Estimated by a model fitted to DFT

With ML-r2SCAN+rVV10, we obtain for hexagonal MoN(101̄0)/tetragonal PrOCl(001) (remark: this method failed a lab check: work of separation) a work of interfacial separation of 0.6 J m⁻².

Calculations on Pbcm CaNb2O4(010) on P42/mmc PtS(110) with ML-r2SCAN+rVV10 yield a work of interfacial separation of 1.8 J m⁻².

With ML-r2SCAN+rVV10, we obtain for cementite-type Cr₃C(001)/hexagonal Cr₂AlC(0001) a work of interfacial separation of 6 J m⁻².

Calculations on ferroelectric orthorhombic HfO₂(110)/tetragonal KAlF₄(001) with ML-r2SCAN+rVV10 yield a work of interfacial separation of 0.6 J m⁻².

With ML-r2SCAN+rVV10, we obtain for tetragonal NbPd₃(101)/rhombohedral KNdS₂(0001) (remark: this method failed a lab check: work of separation) a work of interfacial separation of 0.6 J m⁻².

Calculations on monoclinic LaTaO₄(100)/orthorhombic TlF(100) with ML-r2SCAN+rVV10 yield a work of interfacial separation of 0.4 J m⁻².

Calculations on orthorhombic ZnGeN₂(010)/corundum-type Cr₂O₃(011̄2) with ML-r2SCAN+rVV10 yield a work of interfacial separation of 3.1 J m⁻².

With ML-r2SCAN+rVV10, we obtain for rhombohedral KNdTe₂(0001)/hexagonal ZnS(0001)A a work of interfacial separation of 0.4 J m⁻².